Estimates for ideal, clean interfaces

YH2(110) on a Cd(10-10) substrate
functional: ML-r2SCAN+rVV10
work of separation: 1.41 J m-2

DyH2(111) on a Rb2PtCl6(111) substrate
functional: ML-r2SCAN+rVV10
remark: this method failed a lab check: work of separation
work of separation: 1.26 J m-2

R-3m RbDyS2(11-20) on Pnma SnS(100)
functional: ML-r2SCAN+rVV10
work of separation: 0.53 J m-2

FeRh(100) on a Ca4Al6O13(100) substrate
functional: ML-r2SCAN+rVV10
remark: this method failed a lab check: work of separation
work of separation: 1.56 J m-2

Li(110) on a CaWO4(112) substrate
functional: ML-r2SCAN+rVV10
remark: this method failed a lab check: work of separation
work of separation: 1.23 J m-2

V2AlC(0001) on a Gd3NbO7(100) substrate
functional: ML-r2SCAN+rVV10
remark: this method failed a lab check: work of separation
work of separation: 1.97 J m-2

Pt(100) on a Ti2N(110) substrate
functional: ML-r2SCAN+rVV10
work of separation: 6.21 J m-2

AgInTe2(110) on a cubic GaN(110) substrate
functional: ML-r2SCAN+rVV10
work of separation: 0.94 J m-2

ZnTiO3(10-14) on a t-ZrO2(100) substrate
functional: ML-r2SCAN+rVV10
work of separation: 1.73 J m-2

P213 RhSi(110) on P4/mmm FePt(101)
functional: ML-r2SCAN+rVV10
work of separation: 3.26 J m-2

Mo3Ga(110) on a Ta2N(10-10) substrate
functional: ML-r2SCAN+rVV10
work of separation: 5.06 J m-2

BiFeO3(11-20) on a HfGeTe4(010) substrate
functional: ML-r2SCAN+rVV10
work of separation: 0.43 J m-2

Ag(100) on an Ag3AsS4(010) substrate
functional: ML-r2SCAN+rVV10
remark: this method failed a lab check: work of separation
work of separation: 1.09 J m-2

Pm-3m HoHg(110) on I-42m Ag2BaGeS4(110)
functional: ML-r2SCAN+rVV10
remark: this method failed a lab check: work of separation
work of separation: 2.03 J m-2

P-6m2 ZrTe(10-11) on Fm-3m ThN(111)
functional: ML-r2SCAN+rVV10
work of separation: 2.24 J m-2

RuB2(100) on a LaCuOS(101) substrate
functional: ML-r2SCAN+rVV10
remark: this method failed a lab check: work of separation
work of separation: 1.99 J m-2

Re(10-11) on a Ca3V2O8(201) substrate
functional: ML-r2SCAN+rVV10
remark: this method failed a lab check: work of separation
work of separation: 1.85 J m-2

MoSi2(110)/Mg(0001) interface
functional: ML-r2SCAN+rVV10
remark: this method has passed no lab check, and failed one on pairs that react
work of separation: 1.96 J m-2

TbMg(110) on an AgAlTe2(101) substrate
functional: ML-r2SCAN+rVV10
remark: this method failed a lab check: work of separation
work of separation: 1.48 J m-2

TiO(20-1) on a LaCd(110) substrate
functional: ML-r2SCAN+rVV10
work of separation: 1.75 J m-2

TbAs(100) on a tetragonal BaTiO3(100) substrate
functional: ML-r2SCAN+rVV10
remark: this method failed a lab check: work of separation
work of separation: 2.12 J m-2

Pm-3m HoTl(110) on Fd-3m Si(110)
functional: ML-r2SCAN+rVV10
remark: this method failed a lab check: work of separation
work of separation: 2.56 J m-2

CaTiO3(001)/Al(001) interface
functional: ML-r2SCAN+rVV10
remark: this method failed a lab check: a work of adhesion's change between two substrates
work of separation: 1.1 J m-2

Zr3AlN(001) on a LaSn3(111) substrate
functional: ML-r2SCAN+rVV10
work of separation: 2.47 J m-2

Ir(110) on a Ru(0001) substrate
functional: ML-r2SCAN+rVV10
work of separation: 5.23 J m-2

PrMg2(110) on a DyCl3(001) substrate
functional: ML-r2SCAN+rVV10
remark: this method failed a lab check: work of separation
work of separation: 1.19 J m-2

F-43m GaSb(110) on Immm RbO(001)
functional: ML-r2SCAN+rVV10
work of separation: 0.31 J m-2

Ag(110) on an YPd3(111) substrate
functional: ML-r2SCAN+rVV10
work of separation: 2.34 J m-2

Zr(0001) on Al2O3(11−20) (corundum structure)
functional: ML-r2SCAN+rVV10
remark: this method failed a lab check: a work of adhesion's change between two substrates
work of separation: 2.28 J m-2

Ra(100) on a NiAl(110) substrate
functional: ML-r2SCAN+rVV10
work of separation: 1.25 J m-2

P63/mcm Y5Si3(10-10) on Fm-3m BaF2(110)
functional: ML-r2SCAN+rVV10
remark: this method failed a lab check: work of separation
work of separation: 1.07 J m-2

Im-3m W(110) on Pm-3m RuAl(110)
functional: ML-r2SCAN+rVV10
work of separation: 5.24 J m-2